Learned estimates of DFT results for materials that may not exist (not simulated directly):

Q: What does ML-r²SCAN+rVV10 give for Gd2PoS2 [No. 164]?
A: The Debye temperature θD is 215 K.